The following values are all machine-learning estimates of the named functional's results, rather than calculations or measurements. Some random noise has been added.

Question: For NiAl(110)/rutile-type MgF2(110) with 1/4 ML of Ti between film and substrate (remark: this method failed a lab check: a work of adhesion's change between two substrates), what is the impurity-modified work of separation in estimated r2SCAN+rVV10? Answer: 1.0 J/m².
Evaluating the work of separation for LiNbO3(11-20) (lithium niobate structure) coated with Rh(001), with H at a coverage of 0.45 ML at the boundary (remark: not checked against measurements) with estimated r2SCAN gives about 0.7 J/m2.
For the relaxed adhesion energy (work per area to split the interface, minimized over which surface keeps the impurity) of the Co(0001)/baddeleyite-type HfO2(111) junction incorporating 12.3 atoms of Cl per square nanometre (remark: this method failed a lab check: a work of adhesion's change between two substrates), estimated r2SCAN+rVV10 yields about 0.5 J/m².
For Cd(0001) bonded to B-ended Ta2B(001) (CuAl2 structure) with 11.0 atoms/nm² of Si in between (remark: this method has passed no lab check, and failed one on pairs that react), the relaxed work of separation expected from estimated r2SCAN+rVV10 is 1.2 J/m².
System: the Cu(111)/orthorhombic perovskite-type LaGaO3(100) stack with 6.2e14 atoms/cm² of F between the layers (remark: not checked against measurements); functional: estimated r2SCAN; work of adhesion (energy per area to part the interface into relaxed surfaces, leaving the impurity where the energy is lower): 1.5 J/m².
Question: For Al-ended V2AlC(0001) (211 MAX structure) covered first with a sheet density of 7.8e14 N atoms per cm² and then with Sn(100) (remark: this method has passed no lab check, and failed one on pairs that react), what is the interfacial work of separation in estimated r2SCAN+rVV10? Answer: 0.56 J/m2.
For the Ir(111)/ZnGa2O4(001) (spinel structure) interface after the addition of 1.1e15 Si atoms per square centimetre (remark: not checked against measurements), the interfacial work of separation (both surfaces relaxed, impurity retained by the one that binds it more strongly) at the estimated r2SCAN level of theory is about 0.7 J/m².
For a layer of Cu(001) on a substrate of WC-ended ζ-Fe2N-type W2C(110) with N at 3/4 monolayer coverage sandwiched between them (remark: not checked against measurements), we find the estimated r2SCAN relaxed work of separation to be 1.6 J/m².
Entry for the Ni(001)/Pd-ended PdCoO2(0001) (delafossite structure) interface with 3.1 atoms/nm² of O (remark: this method has passed no lab check, and failed one on pairs that react): estimated r2SCAN+rVV10 work of separation after relaxation = 4.1 J/m2.
Estimated r2SCAN+rVV10 work of separation (relaxed, with the impurity staying on whichever surface gives the lower energy) for the Mo(110)/CoSi(110) (FeSi structure) boundary decorated with S at a dose of 8.6e14 cm^-2 (remark: this method has passed no lab check, and failed one on pairs that react): 0.8 J/m2.
With the estimated r2SCAN+rVV10 functional, the relaxed separation energy per unit area for a layer of Cu(111) on a substrate of orthorhombic perovskite-type LaGaO3(100) with 9.4 atoms of N per square nanometre sandwiched between them (remark: this method failed a lab check: a work of adhesion's change between two substrates) works out to 0.5 J/m².
We consider Mo(110) on KCl(001) (rock salt structure) with 12.3 atoms of Si per square nanometre between them (remark: not checked against measurements), for which the estimated r2SCAN relaxed adhesion energy (work per area to split the interface, minimized over which surface keeps the impurity) is 0.1 J/m².
